At the ML-r2SCAN level, the (01-18) rhombohedral CdCa$_{2}$SrO$_{4}$ surface in R-3m shows an ionization potential (IP) of 4.23 eV.
According to ML-r²SCAN+rVV10, the (1 0 2) monoclinic Mg$_{6}$Ba$_{12}$Sb$_{4}$As$_{2}$S$_{9}$ surface in C2/m has an ionization potential (IP) of 3.31 eV.
At the ML-r2SCAN level, the (0 1 1) monoclinic Ga$_{4}$As$_{2}$O$_{11}$ surface in P2$_{1}$/c shows an ionization potential (IP) of 8.23 eV.
According to ML-r²SCAN+U+rVV10, the (1 1 0) orthorhombic copper(II) tantalate surface in Pbam has an ionization potential (IP) of 7.05 eV.